ML estimates.

Calculations on Zn2SiF6 (space group #225) with ML-r2SCAN yield a hole DOS mass m_dh of 7 m_e.

With ML-r2SCAN+rVV10, we obtain for a Hf(10-10) (P63/mmc)/BaSi2O5(100) (Pnma) stack an interfacial dipole of 3.8 eV.

With ML-r2SCAN, we obtain for Sc3S4 (space group Fd-3m) a reflectance at a wavelength of 650 nm of 11 %.

With ML-r2SCAN, we obtain for Mg4Ga3Ni4Ge4F9 (space group Cmcm) a transverse speed of sound of 2.7 km s⁻¹.